Formula  Symmetry  Theory  Result
tetragonal MnAgGa2 intermetallic  I-4m2  ML-r²SCAN  free-carrier plasma frequency 5.53 eV
rhombohedral InAs3Ir3O8  R-3  ML-r²SCAN  free-carrier plasma frequency 2.09 eV
MnGa6Rh2Au  P2/m  ML-r²SCAN  free-carrier plasma frequency 3.55 eV
tetragonal K2Ti2Si2O  I4/mmm  ML-r²SCAN  free-carrier plasma frequency 1.31 eV
tetragonal SiTe2  P4/mmm  ML-r²SCAN  free-carrier plasma frequency 2.95 eV
orthorhombic BaCoNb4 intermetallic  Pmma  ML-r²SCAN  free-carrier plasma frequency 2.98 eV
tetragonal AuThGa2 intermetallic  P4/nmm  ML-r²SCAN, from the Fermi surface  ⟨ħω_p⟩ 3.82 eV
rhombohedral niobium nickel silicide Nb2Ni3Si  R-3m  ML-r²SCAN  free-carrier plasma frequency 3.58 eV
SrPdRhAl5  Imm2  ML-r²SCAN  free-carrier plasma frequency 4.96 eV
monoclinic Zr2Mo4Cu3Pd3 intermetallic  C2/c  ML-r²SCAN  free-carrier plasma frequency 2.82 eV
trigonal europium manganese phosphide EuMn2P2  P-3m1  ML-r²SCAN  free-carrier plasma frequency 0.93 eV
monoclinic Nb2Pt intermetallic  C2/m  ML-r²SCAN  free-carrier plasma frequency 4.85 eV
Ca4Ru2In5  P2/m  ML-r²SCAN  free-carrier plasma frequency 3.88 eV
tetragonal FeAgZn4 intermetallic  P4/mmm  ML-r²SCAN  free-carrier plasma frequency 6.59 eV
tetragonal Ti4Fe5Al intermetallic  P4/mmm  ML-r²SCAN  free-carrier plasma frequency 3.26 eV
tetragonal La5Re2Ga intermetallic  I4/mcm  ML-r²SCAN  free-carrier plasma frequency 2.22 eV
hexagonal manganese iron zinc nitride MnFeZnN  P-6m2  ML-r²SCAN  free-carrier plasma frequency 2.58 eV
triclinic ZnGa3 intermetallic  P-1  ML-r²SCAN  free-carrier plasma frequency 8.57 eV
YPtAuSi2  P4/nmm  ML-r²SCAN  free-carrier plasma frequency 5.08 eV
TaNbC2  P63/mmc  ML-r²SCAN  free-carrier plasma frequency 2.39 eV
tetragonal Nb3In2 intermetallic  P4/mbm  ML-r²SCAN  free-carrier plasma frequency 3.21 eV
rhombohedral YPd4CuSn2 intermetallic  R-3m  ML-r²SCAN  free-carrier plasma frequency 5.46 eV
orthorhombic ordered ZnGa1.5Al0.5  Cmmm  ML-r²SCAN, from the Fermi surface  ⟨ħω_p⟩ 9.91 eV
rhombohedral ordered YSe0.8S0.2  R-3m  ML-r²SCAN+rVV10  free-carrier plasma frequency 4.71 eV